# A fitted model's guesses for possibly hypothetical materials (not first-principles results)

ML-r2SCAN meta-GGA gives La2 O2 Po1 in P6₃/mmc an E_CB2 − E_CB1 of 0.1 eV.
ML-r2SCAN meta-GGA gives F6 Na2 Ti1 in R3 an E_CB2 − E_CB1 of 0.0 eV.
ML-r²SCAN+rVV10 gives Cl2 O1 Ru1 in C2/m an E_CB2 − E_CB1 of 0.1 eV.
ML-r2SCAN meta-GGA predicts that Ag3 F12 Y1 in R-3c has an E_CB2 − E_CB1 of 0.0 eV.
ML-r2SCAN meta-GGA predicts that F4 Pd1 Rb2 in P2₁/c has an E_CB2 − E_CB1 of 0.0 eV.
ML-r2SCAN meta-GGA predicts that C4 Cs2 Ir1 O4 in Imma has an E_CB2 − E_CB1 of 0.2 eV.
ML-r²SCAN+rVV10 gives KOCN in P21/c an E_CB2 − E_CB1 of 0.6 eV.
ML-r2SCAN meta-GGA gives C1 Li2 S3 in C2/c an E_CB2 − E_CB1 of 0.4 eV.